Read every value below as a machine-learned estimate of what the stated method would give, not as a calculation or measurement. Some random noise has been added.

For CaF2(111) covered first with 10.8 atoms/nm² of oxygen and then with Rh(001) (remark: this method failed a lab check: a work of adhesion's change between two substrates), the relaxed film-substrate work of separation expected from ML-estimated r²SCAN+rVV10 is 0.5 J/m^2.
The ML-estimated r2SCAN prediction for the relaxed film-substrate work of separation of an overlayer of Pd(111) on Mo2C(101) with boron at a dose of 2.4e14 cm^-2 at the buried interface (remark: not checked against measurements) is 3.6 J/m^2.
In the case of the TiN(001)-on-NiGe(111) interface carrying 1.2e15 hydrogen atoms per square centimetre (remark: not checked against measurements), the relaxed work of adhesion from ML-estimated r2SCAN is 0.2 J/m^2.
For interstitial manganese at an interface site in the Pt (fcc)/SiGe(110) stack (remark: an idealized interface), ML-estimated r2SCAN gives the dopant segregation energy (positive if the dopant prefers the semiconductor interior to every interface site) as -2.13 eV.
Based on ML-estimated r²SCAN+rVV10, the relaxed interfacial work of separation for a layer of Zn(0001) on a substrate of TaB(111) with 12.3 atoms/nm² of hydrogen sandwiched between them (remark: this method has passed no lab check, and failed one on pairs that react) is estimated at 0.9 J/m^2.
[ML-estimated HSE06] The pair binding energy (energy released on pairing) for neutral defects for Bi on As's site next to interstitial Au in zinc-blende GaAs (F-43m) is 0.1 eV.
Note that the ML-estimated HSE06 total cluster binding energy for a vacancy decorated with two Ga and one In on adjacent substitutional sites in diamond-cubic Ge (remark: all defects neutral) is 2.5 eV.
Modelling interstitial scandium adjacent to a substitutional chlorine impurity at the oxygen site in rutile O2Ti with ML-estimated HSE06, one finds that the binding energy Eb for neutral pair from neutral constituents (> 0 is attractive) is -0.69 eV.
The ML-estimated r²SCAN+rVV10 functional places the relaxed work of separation (cost per unit area of detaching the film, with the impurity on the more favourable face) for the Ta(110)/baddeleyite-structured HfO2(-111) interface with nitrogen impurities at 4.6e14 cm⁻² (remark: this method failed a lab check: a work of adhesion's change between two substrates) at about 1.59 J/m^2.
